Estimates from a network trained on simulations for real and hypothetical materials (not calculations).

When Sc$_2$ZrAl$_4$ (Immm) is calculated with ML-r2SCAN meta-GGA, the predicted band gap is 0.0 eV. When the Ga$_{0.375}$In$_{0.625}$As/Hg$_{0.5}$Zn$_{0.25}$Mg$_{0.25}$Se interface, strained to InP (001) is calculated with ML-HSE06 + SOC (remark: this method failed a lab check), the electron barrier from In$_{0.625}$Ga$_{0.375}$As into Hg$_{0.5}$Zn$_{0.25}$Mg$_{0.25}$Se is -0.1 eV. When the Ni$_3$P(110) (I$\bar{4}$)/TiN(100) (Fm$\bar{3}$m) interface is calculated with ML-r2SCAN+rVV10 (remark: this method failed a lab check), the work of interfacial separation is 2.0 J m-2. We ran ML-r2SCAN with HSE06 band edges on a vacancy on the oxygen sublattice in Zn$_2$CO$_4$ (Imma) (remark: further charges may be stable) and found that its (+/0) defect level above the top of the valence band is 2.3 eV. When GeAsS (Pnna) (temperature: 300) is calculated with ML-r2SCAN+rVV10, the κ$_L$ (avg., isotopically pure, 300 K, r2SCAN-BTE) is 6 W m-1 K-1. We ran ML-r2SCAN+rVV10 on Li$_3$InW$_2$Rh$_6$ (Immm) and found that its rigidity modulus is 85 GPa. We ran ML-r2SCAN+rVV10 on the Ti(10$\bar{1}$1)/1L-MoTe$_2$ contact and found that its rigid work of separation is 1.8 J m-2. We ran ML-r2SCAN meta-GGA on Au5Sn on c-BN(001) and found that its interfacial energy is 4.5 J m-2. We ran ML-r2SCAN+rVV10 on Al$_7$Ga$_7$Ni$_{14}$Ge$_3$S$_{40}$ (P$\bar{1}$) and found that its electron effective mass is 3 mₑ. We ran ML-r2SCAN meta-GGA on the (140) surface of TaTi$_2$V$_4$SbP$_2$ (Ama2) and found that its WF is 3.9 eV. When TiSi/H-terminated diamond(111) is calculated with ML-r2SCAN meta-GGA, the interfacial energy is 1.0 J m-2. We ran ML-HSE06 hybrid DFT on TiPdO$_4$ (P$\bar{4}$2$_1$m) and found that its total (electronic + ionic) dielectric constant is 50. When TiV$_5$Zr$_2$ (P$\bar{4}$m2) is calculated with ML-r2SCAN meta-GGA, the predicted band gap is 0.0 eV. When C18H12MnN2O4 (P-1) is calculated with ML-r2SCAN+rVV10, the enthalpy of formation is -0.2 eV atom⁻¹. We ran ML-r2SCAN meta-GGA on Ni with Bi in solid solution (700 K) and found that its grain-boundary segregation free energy ΔG$_{seg}$ is -1.1 eV. We ran ML-r2SCAN meta-GGA on Y2NiCu3 (Pmm2) and found that its bulk elastic modulus is 91 GPa.